# ML estimates for known or invented materials (not first-principles results)

With ML-r2SCAN+U, we obtain for monoclinic La2CoInO6 in P21/c (remark: without LO-TO splitting) a highest-frequency Γ mode without LO–TO splitting of 663 cm^-1.

With ML-r2SCAN+U, we obtain for triclinic SrTi2SbO6 in P1 (remark: without LO-TO splitting) a highest-frequency Γ mode without LO–TO splitting of 711 cm^-1.

Calculations on hexagonal Sr2CuZn2P3 in P63/mmc with ML-r²SCAN (remark: without LO-TO splitting) yield a highest-frequency Γ mode without LO–TO splitting of 304 cm^-1.

Calculations on tetragonal CsNdSBrCl2 in P4/nmm with ML-r2SCAN+rVV10 (remark: without LO-TO splitting) yield a highest-frequency Γ mode without LO–TO splitting of 443 cm^-1.

With ML-r²SCAN, we obtain for monoclinic SrCaGaF7 in P2/c (remark: without LO-TO splitting) a highest-frequency Γ mode without LO–TO splitting of 570 cm^-1.

With ML-r²SCAN, we obtain for tetragonal Ag2SrGeS4 in I-42m (remark: without LO-TO splitting) a highest-frequency Γ mode without LO–TO splitting of 388 cm^-1.

With ML-r²SCAN, we obtain for orthorhombic Na5CoO2S in Fmm2 (remark: without LO-TO splitting) a highest-frequency Γ mode without LO–TO splitting of 674 cm^-1.

Calculations on orthorhombic NdNiO3 in Pnma with ML-r2SCAN+U (remark: without LO-TO splitting) yield a highest-frequency Γ mode without LO–TO splitting of 574 cm^-1.

With ML-r2SCAN+U, we obtain for CaAg2CoF6 in P21/c (remark: without LO-TO splitting) a highest-frequency Γ mode without LO–TO splitting of 456 cm^-1.

With ML-r²SCAN, we obtain for triclinic Ca2Zn4GeSb2O5 in P1 (remark: without LO-TO splitting) a highest-frequency Γ mode without LO–TO splitting of 625 cm^-1.

With ML-r²SCAN, we obtain for Li2Ca2Si5O13 in P-1 (remark: without LO-TO splitting) a highest-frequency Γ mode without LO–TO splitting of 1153 cm^-1.

With ML-r2SCAN+U, we obtain for orthorhombic YBiSiO5 in Pbca (remark: without LO-TO splitting) a highest-frequency Γ mode without LO–TO splitting of 1003 cm^-1.

Calculations on V3Mn in Pm-3n with ML-r²SCAN (remark: without LO-TO splitting) yield a highest-frequency Γ mode without LO–TO splitting of 337 cm^-1.

Calculations on Sr2Na2TiSe5 in C2/c with ML-r²SCAN (remark: without LO-TO splitting) yield a highest-frequency Γ mode without LO–TO splitting of 278 cm^-1.

With ML-HSEsol, we obtain for triclinic Ba5Mg15CuBi13 in P-1 (remark: without LO-TO splitting) a highest-frequency Γ mode without LO–TO splitting of 280 cm^-1.

Calculations on In(TeO3)F in P-4m2 with ML-r2SCAN+rVV10 (remark: without LO-TO splitting) yield a highest-frequency Γ mode without LO–TO splitting of 775 cm^-1.